Machine-learning estimates, not calculations

estimated HSE06 gives Sn on Si's site next to interstitial vanadium (V, which isn't a vacancy) in beta-Si3N4 in P63/m an association energy (Sn_Si⁰ + vanadium_i⁰ ⇌ (Sn_Si-vanadium_i)⁰, energy released on pairing) of 1.48 eV. ML-estimated HSE06 gives the V_N-Co_i complex in wurtzite AlN a complex binding energy, v_N(-1) + Co_i(0) → v_N–Co_i(-1) of 2.94 eV. ML-HSE06 predicts that a complex of In occupying one Zr site and Hf at a site normally held by Zr at nearest-neighbour separation in monoclinic ZrO2 has a pair binding energy for a Fermi level at the host's own trapped hole's level of -0.02 eV. estimated HSE06 gives a Mn interstitial beside N replacing a C atom in cubic diamond (C) (remark: shallow levels aren't counted) a transition level above valence band (+1/0) of 3.23 eV. ML-predicted HSE06 predicts that Ca in place of one Zn atom next to substitutional Cu on the Zn sublattice in wurtzite ZnO (remark: shallow levels aren't counted) has a transition level above valence band (+1/0) of 0.2 eV. estimated HSE06 gives Ca at a site normally held by Sn with the F interstitial as its nearest neighbour in cassiterite (SnO2) a binding energy of the pair in charge state +1 of 1.38 eV. ML-r2SCAN gives Zn migration by the interstitial mechanism in SrTiO3 in I4/mcm (tetragonal, charge 0) a migration energy of 1.13 eV. ML-predicted HSE06 predicts that the Sb_Ge-Cu_i pair in rutile GeO2 (remark: shallow levels aren't counted) has a E(+1/0) − E_VBM of 3.63 eV.